Estimated by a model fitted to DFT

tetragonal Mo5Si3(110)/tetragonal ZnSnAs2(110) junction | surrogate r²SCAN+rVV10 (remark: this method failed a lab check: work of separation) | work of interfacial separation: 2.65 J/m²
P21/m PbTi3O7(100) on F-43m BeSe(110) | surrogate r²SCAN+rVV10 | work of interfacial separation: 0.36 J/m²
P6/mmm NdGa2(10-11) on P63/mmc PtSn(10-10) | surrogate r²SCAN+rVV10 | work of interfacial separation: 1.99 J/m²
orthorhombic PdGe(111)/hexagonal Nd(0001) junction | surrogate r²SCAN+rVV10 | work of interfacial separation: 2.91 J/m²
Ibam Na3AgO2(001) on F-43m GaP(100) | surrogate r²SCAN+rVV10 | work of interfacial separation: 1.17 J/m²
orthorhombic ZrGe2(010)/hexagonal MoS2(0001) junction | surrogate r²SCAN+rVV10 (remark: this method failed a lab check: work of separation) | work of interfacial separation: 1.02 J/m²
1T-PtTe2(0001)/rhombohedral Al4C3(0001) junction | surrogate r²SCAN+rVV10 (remark: this method failed a lab check: work of separation) | work of interfacial separation: 0.46 J/m²
tetragonal Zr2Ni(101)/cubic AuZn(100) junction | surrogate r²SCAN+rVV10 | work of interfacial separation: 3.61 J/m²
orthorhombic Cr3C2(100)/tetragonal TiH2(101) junction | surrogate r²SCAN+rVV10 | work of interfacial separation: 3.4 J/m²
orthorhombic Ni2Ge(001)/cubic ZrC(100) junction | surrogate r²SCAN+rVV10 | work of interfacial separation: 3.07 J/m²
α2-Ti3Al(10-10)/cubic C(111) junction | surrogate r²SCAN+rVV10 (remark: this method failed a lab check: work of separation) | work of interfacial separation: 6.32 J/m²
bcc Na(110)/tetragonal Hf2Ge(112) junction | surrogate r²SCAN+rVV10 | work of interfacial separation: 1.2 J/m²
CuAu(101)/MgCO3(10−14) (calcite type) | surrogate r²SCAN+rVV10 (remark: this method failed a lab check: a work of adhesion's change between two substrates) | work of separation (WoS): 0.57 J/m²
tetragonal PdS(100)/cubic TiPtSn(110) junction | surrogate r²SCAN+rVV10 | work of interfacial separation: 2.5 J/m²
L12 VRh3(100)/C15 PrMg2(100) junction | surrogate r²SCAN+rVV10 | work of interfacial separation: 3.71 J/m²
orthorhombic HfSi(001)/tetragonal TiAl(101) junction | surrogate r²SCAN+rVV10 | work of interfacial separation: 2.95 J/m²